{"formula": "monoclinic Ca2TaN3", "sg": "C2/c, no. 15", "case": "T = 300 K", "xc": "ML-r2SCAN", "50% thermal conductivity accumulation frequency [cm^-1]": 55.0}
{"formula": "monoclinic TiMn4V3In8O24", "sg": "C2/c, no. 15", "case": "T = 300 K", "xc": "ML-r²SCAN+U", "50% thermal conductivity accumulation frequency [cm^-1]": 54.1}
{"formula": "tetragonal B2NP", "sg": "P-4m2, no. 115", "case": "T = 300 K", "xc": "ML-r2SCAN", "50% thermal conductivity accumulation frequency [cm^-1]": 200}
{"formula": "orthorhombic CaInFeS4", "sg": "Cmcm, no. 63", "case": "T = 300 K", "xc": "ML-r2SCAN", "50% thermal conductivity accumulation frequency [cm^-1]": 44.0}
{"formula": "rhombohedral Ra2Ca(GaO3)2", "sg": "R-3m, no. 166", "case": "T = 300 K", "xc": "ML-r2SCAN", "50% thermal conductivity accumulation frequency [cm^-1]": 57.5}
{"formula": "monoclinic Cs3La(VO4)2", "sg": "P21/m, no. 11", "case": "T = 300 K", "xc": "ML-r2SCAN", "50% thermal conductivity accumulation frequency [cm^-1]": 33.9}
{"formula": "tetragonal CuOsSeI3Cl3", "sg": "P4/mbm, no. 127", "case": "T = 300 K", "xc": "ML-r²SCAN+U+rVV10", "50% thermal conductivity accumulation frequency [cm^-1]": 25.9}
{"formula": "monoclinic ordered Zn0.5Cd0.5O", "sg": "C2/m, no. 12", "case": "T = 300 K", "xc": "ML-r2SCAN", "50% thermal conductivity accumulation frequency [cm^-1]": 54.9}
{"formula": "triclinic Ga2CaSO6", "sg": "P1, no. 1", "case": "T = 300 K", "xc": "ML-r²SCAN+U", "50% thermal conductivity accumulation frequency [cm^-1]": 53.8}
{"formula": "rhombohedral ZnBe3Se4", "sg": "R3m, no. 160", "case": "T = 300 K", "xc": "ML-r2SCAN", "50% thermal conductivity accumulation frequency [cm^-1]": 76.8}
{"formula": "CrSnNiO6", "sg": "P42nm", "case": "at 300 K", "xc": "ML-r²SCAN+U", "50% thermal conductivity accumulation frequency [cm^-1]": 81.5}
{"formula": "trigonal CaZnC2O6", "sg": "P321, no. 150", "case": "T = 300 K", "xc": "ML-r2SCAN", "50% thermal conductivity accumulation frequency [cm^-1]": 67.8}
{"formula": "monoclinic ZnMnO(VO4)", "sg": "C2/c, no. 15", "case": "T = 300 K", "xc": "ML-r²SCAN+U", "50% thermal conductivity accumulation frequency [cm^-1]": 67.2}
{"formula": "monoclinic Na3Ge3N5", "sg": "C2/c, no. 15", "case": "T = 300 K", "xc": "ML-r2SCAN", "50% thermal conductivity accumulation frequency [cm^-1]": 56.2}
{"formula": "CdInSbSe", "sg": "R3m", "case": "at 300 K", "xc": "ML-r²SCAN+rVV10", "50% thermal conductivity accumulation frequency [cm^-1]": 27.0}
{"formula": "orthorhombic BaYAgTe2S", "sg": "Cmcm, no. 63", "case": "T = 300 K", "xc": "ML-r²SCAN+rVV10", "50% thermal conductivity accumulation frequency [cm^-1]": 35.8}
{"formula": "trigonal BaRa4P2WO13", "sg": "P3m1, no. 156", "case": "T = 300 K", "xc": "ML-r²SCAN+rVV10", "50% thermal conductivity accumulation frequency [cm^-1]": 40.9}
{"formula": "triclinic Ag3AlMo2O6(AsO4)2", "sg": "P-1, no. 2", "case": "T = 300 K", "xc": "ML-r2SCAN", "50% thermal conductivity accumulation frequency [cm^-1]": 62.1}
{"formula": "orthorhombic Ca2PbSnTeSe3", "sg": "Pmmm, no. 47", "case": "T = 300 K", "xc": "ML-r2SCAN", "50% thermal conductivity accumulation frequency [cm^-1]": 52.2}
{"formula": "KLaS2", "sg": "R-3m", "case": "at 300 K", "xc": "ML-r²SCAN+rVV10", "50% thermal conductivity accumulation frequency [cm^-1]": 61.3}
{"formula": "Ba3Ir2MoO9", "sg": "P-3m1", "case": "at 300 K", "xc": "ML-r²SCAN+U", "50% thermal conductivity accumulation frequency [cm^-1]": 65.2}
{"formula": "NaRuF6", "sg": "R-3", "case": "at 300 K", "xc": "ML-r2SCAN", "50% thermal conductivity accumulation frequency [cm^-1]": 36.2}
{"formula": "tetragonal dysprosium arsenate", "sg": "I41/amd, no. 141", "case": "T = 300 K", "xc": "ML-r2SCAN", "50% thermal conductivity accumulation frequency [cm^-1]": 65.5}
{"formula": "cubic Ca2Mg2OF6", "sg": "Fd-3m, no. 227", "case": "T = 300 K", "xc": "ML-r²SCAN+U", "50% thermal conductivity accumulation frequency [cm^-1]": 82.5}
{"formula": "Mg3CrFe4Si4O16", "sg": "P4/ncc", "case": "at 300 K", "xc": "ML-r²SCAN+U", "50% thermal conductivity accumulation frequency [cm^-1]": 69.7}
{"formula": "orthorhombic FeGa2O4", "sg": "Imma, no. 74", "case": "T = 300 K", "xc": "ML-r²SCAN+U", "50% thermal conductivity accumulation frequency [cm^-1]": 71.3}
{"formula": "tetragonal Tl2In4Ga4Te19", "sg": "P-4, no. 81", "case": "T = 300 K", "xc": "ML-r2SCAN", "50% thermal conductivity accumulation frequency [cm^-1]": 17.8}
{"formula": "LiAl2PS2", "sg": "Pnnm", "case": "at 300 K", "xc": "ML-r2SCAN", "50% thermal conductivity accumulation frequency [cm^-1]": 82.2}
{"formula": "monoclinic Y7Cu16TaO32", "sg": "P2, no. 3", "case": "T = 300 K", "xc": "ML-r²SCAN+U", "50% thermal conductivity accumulation frequency [cm^-1]": 58.7}
{"formula": "orthorhombic TlAlTiO5", "sg": "Cmc21, no. 36", "case": "T = 300 K", "xc": "ML-r²SCAN+U", "50% thermal conductivity accumulation frequency [cm^-1]": 53.2}
{"formula": "K2Ga2Te3", "sg": "R32", "case": "at 300 K", "xc": "ML-r2SCAN", "50% thermal conductivity accumulation frequency [cm^-1]": 23.8}
{"formula": "UFe2S6", "sg": "Fdd2", "case": "at 300 K", "xc": "ML-r2SCAN", "50% thermal conductivity accumulation frequency [cm^-1]": 36.5}